Properties predicted by machine learning for possibly hypothetical materials:

When Sc8GeTe3 (space group Pm) is calculated with ML-r2SCAN+rVV10, the bulk elastic modulus is 76 GPa.
When amorphous Hf67Ni15Ba10Al8 oxide is calculated with ML-r2SCAN+rVV10 (remark: a learned potential made the glass), the gravimetric density is 8.2 g/cm^3.
When the (211) surface of Sc2Au (space group I4/mcm) is calculated with ML-r2SCAN, the surface formation energy is 1.3 J/m².
We ran ML-RPBE on the (1 1 0) Au3Co surface (space group Fm-3m) and found that its COOH adsorption energy (RPBE) is -0.2 eV.
When the CaSn0.5Ge0.5O3–Ba0.5Sr0.5HfO3 heterointerface, pseudomorphic on Ba0.5Pb0.5Hf0.5Ti0.5O3(001) is calculated with an ML model of a dielectric-dependent hybrid with spin–orbit coupling (remark: this method failed a lab check), the conduction band offset ΔEc (positive if lower in CaSn0.5Ge0.5O3) is 2.1 eV.
We ran ML-r2SCAN with HSE06 band edges on ZnO(10-10) covered by VCoSi (remark: this method failed a lab check) and found that its Schottky barrier height for electrons is -0.1 eV.
When a neutral V_Ni center in Ca3Ni3PdO8 (space group R-3m) (Ni-rich) is calculated with ML-r2SCAN+U, the formation enthalpy is 4.1 eV.
We ran ML-r2SCAN+rVV10 on the interface between Be(0001) and VC(001) (rock salt structure) (remark: this method failed a lab check) and found that its work of separation W_sep is 2.1 J/m².
When BaSr2Ag3 (space group I4/mmm) is calculated with ML-r2SCAN, the bulk elastic modulus is 28 GPa.
When Tl4SnN2Se (space group I4/mcm) is calculated with ML-r2SCAN+rVV10, the ΔEf is 0.0 eV/atom.
When NaZn(CO3)(OH) (space group Pmn21) (at 300 K) is calculated with ML-r2SCAN, the lattice thermal conductivity without isotope scattering is 1.8 W m⁻¹ K⁻¹.
When YbHf10Mg2Ni4Sn6 (space group C2/m) is calculated with ML-r2SCAN, the Drude plasma frequency is 1.8 eV.
We ran ML-r2SCAN on MnNi2Pd3 (space group Cmmm) and found that its elastic shear modulus is 70 GPa.
We ran ML-r2SCAN on Al8Ga2GeO9 (space group R-3m) and found that its ε(0) is 10.
We ran ML-r2SCAN with HSE06's shift on a-(TeO2)0.919(P2O5)0.081 (remark: a learned potential made the glass; this method failed a lab check) and found that its predicted Tauc optical gap is 3.6 eV.
When the (210) surface of Fe10Pt6C (space group P4/mmm) is calculated with ML-PBEsol, the surface formation energy is 2.4 J/m².